Estimated by a model fitted to DFT

According to surrogate r2SCAN+rVV10, cubic TaN(100)/hexagonal GaN(10-10) (remark: this method failed a lab check: work of separation) has a work of separation (WoS) of 2.5 J/m2.

At the surrogate r2SCAN+rVV10 level, Pm-3m SrMg(110) on P4132 Ta3Al2C(100) shows a work of separation (WoS) of 2.3 J/m2.

According to surrogate r2SCAN+rVV10, trigonal CaMg2N2(0001)/trigonal Mg3Nb6O11(0001) has a work of separation (WoS) of 1.4 J/m2.

At the surrogate r2SCAN+rVV10 level, tetragonal CoGa3(001)/tetragonal CdZnTe2(112) [zincblende (110)] (remark: this method failed a lab check: work of separation) shows a work of separation (WoS) of 1.2 J/m2.

At the surrogate r2SCAN+rVV10 level, cubic CoAl(110)/monoclinic As2Se3(010) (remark: this method failed a lab check: work of separation) shows a work of separation (WoS) of 1.6 J/m2.

According to surrogate r2SCAN+rVV10, orthorhombic ZrPtGe(001)/tetragonal TaO2(100) has a work of separation (WoS) of 1.5 J/m2.

According to surrogate r2SCAN+rVV10, W(100) [Im-3m]/orthorhombic Ba5Sb4(100) (remark: this method failed a lab check: work of separation) has a work of separation (WoS) of 2.2 J/m2.

At the surrogate r2SCAN+rVV10 level, rhombohedral Y2C(0001)/rhombohedral GeSb2Te4(0001) (remark: this method failed a lab check: work of separation) shows a work of separation (WoS) of 2 J/m2.

At the surrogate r2SCAN+rVV10 level, Pd2Si(0001) (Fe2P type) covered by Sn(100) (remark: this method has passed no lab check, and failed one on pairs that react) shows an interfacial cleavage energy of 2 J/m2.

According to surrogate r2SCAN+rVV10, cubic NdSe(100)/cubic C(110) (remark: this method failed a lab check: work of separation) has a work of separation (WoS) of 2.4 J/m2.

According to surrogate r2SCAN+rVV10, orthorhombic Co2Si(001)/cubic ThSe(100) has a work of separation (WoS) of 2.7 J/m2.

According to surrogate r2SCAN+rVV10, cubic PrCd(110)/orthorhombic BaTiO3(100) (remark: this method failed a lab check: work of separation) has a work of separation (WoS) of 2 J/m2.